Estimates, from a fitted model

# ML-estimated bulk modulus B [GPa]; ML-estimated Debye temperature Θ_D [K]; ML-estimated atomic volume [Å³]; ML-estimated formation enthalpy [eV/at.]
Co0.65Fe2.35O4 = 190, 525, 10.32, -1.6
SrMn$_2$Bi$_2$ intermetallic = 37, 185, 29.5, -0.38
CuWS4 (P-1) = 32, 226, 20.8, -0.47
TbY3.6Er8.4 = 43, 186, 31.1, -0.09
lanthanum yttrium oxide La$_2$Y$_2$O$_7$ = 140, 445, 15.06, -3.7
CoGe3P3 = 100, 467, 16.84, -0.25
BaNiAsF (P4/nmm) = 64, 258, 19.75, -2.0
magnesium palladium chloride MgPdCl$_6$ = 20, 213, 23.3, -1.1
LaMg$_3$Si$_3$Sb$_7$ = 51, 245, 28.1, -0.36
hafnium magnesium germanide Hf$_2$MgGe = 110, 286, 19.60, -0.50
terbium zirconium oxide Tb$_2$Zr$_2$O$_7$ = 170, 521, 13.25, -3.8
Ti3TaFe8 = 200, 461, 12.85, -0.24
CeC6 = 140, 519, 10.66, -0.13
molybdenum gallium nitride Mo$_2$GaN = 210, 433, 12.83, -0.34
Fe$_{1.63}$Mg$_{0.37}$SiO$_4$ = 150, 561, 10.64, -2.4
La$_6$Mn$_{23}$ intermetallic = 70, 269, 18.12, -0.07
SrTe3Rh2O10 = 58, 293, 14.65, -1.4
tin bismuth oxide Sn$_{0.96}$Bi$_{0.04}$O$_2$ (P4$_2$/mnm) = 210, 542, 11.94, -2.0
Ce$_3$Si$_4$Ge$_4$ = 90, 328, 20.1, -0.60
LaBr3O9 = 39, 257, 15.74, -0.71
In$_5$Rh$_4$ intermetallic = 140, 283, 17.70, -0.50
lead sulfide PbS$_2$ = 56, 206, 23.6, -0.36
aluminum tungsten carbide Al$_2$W$_2$C = 210, 368, 13.34, -0.18
potassium niobium germanide K$_2$Nb$_7$Ge$_3$ = 70, 257, 21.0, -0.27
zinc magnesium sulfide Zn$_{0.96}$Mg$_{0.04}$S = 76, 342, 19.89, -1.1
NiH2CrO5 = 56, 435, 10.32, -1.4
Ba$_3$Se$_4$O$_{11}$ (P-1) = 39, 254, 17.34, -2.0
NaHo₀.₉₆Rh₀.₀₄F₄ = 73, 371, 12.80, -3.9
Hf$_3$Fe$_2$Si$_4$O$_{16}$ = 150, 506, 11.62, -3.1
zirconium scandium oxide Zr$_3$ScO = 120, 336, 18.53, -1.3
BP2S (P63/mmc) = 39, 416, 16.33, -0.37
copper zinc selenide Cu$_{1.14}$Zn$_{0.86}$Se$_2$ = 65, 236, 21.3, -0.46